Surrogate-model predictions

Q: What does surrogate r²SCAN+rVV10 give for Fm-3m Co2FeSi(100) on Cmc21 Bi2GeO5(110) (remark: this method failed a lab check: work of separation)?
A: The work of separation is 1.85 J/m².

Task: estimate the surrogate r²SCAN+rVV10 result for PdSb2(100) on Co2AlSi2(11-20).
Answer: work of separation 1.67 J/m²

Task: estimate the surrogate r²SCAN+rVV10 result for Nb2GaC(10-10) on SnTe(110) (remark: this method failed a lab check: work of separation).
Answer: work of separation 1.26 J/m²

Task: estimate the surrogate r²SCAN+rVV10 result for Hf3AlN(001) on LaTe(100).
Answer: work of separation 1.43 J/m²